# Properties predicted by machine learning for possibly hypothetical materials

At the ML-r²SCAN level, Sr2Zn17 in R-3m shows a predicted band gap of 0.00 eV.
At the ML-r²SCAN with hybrid band edges level, Si0.6Al0.4O1.54N0.17/1L MoSe2 (remark: a learned potential made the glass; this method failed a lab check) shows an electron barrier of 2.15 eV.